Learned estimates of DFT results

TiN(001) coating on AlF3(10−10); ML-r2SCAN+rVV10 (remark: this method failed a lab check); work of separation 0.5 J/m²
Ru(0001) coating on MgF2(100); ML-r2SCAN+rVV10 (remark: this method failed a lab check); work of separation 0.5 J/m²
Rh(111) on CoSi(110) (FeSi structure); ML-r2SCAN+rVV10 (remark: this method failed a lab check); work of separation 4.3 J/m²
CoAl(110) coating on Co-terminated CoSi(111); ML-r2SCAN+rVV10 (remark: this method failed a lab check); work of separation 3.5 J/m²